Estimated by a model fitted to DFT

In0.5Ga0.5As, with In and Ga in alternate (001) planes (the real alloy is mostly random), complex of silicon at an arsenic site and yttrium replacing an indium atom by estimated HSE06 (remark: shallow levels aren't counted) → transition level above valence band (0/-1) 0.15 eV
α-Al2O3, 1NN complex of interstitial Ni with the Ta_Al substitutional defect by surrogate HSE06 (remark: shallow levels aren't counted) → +2/+1 ionization level above the VBM 4.52 eV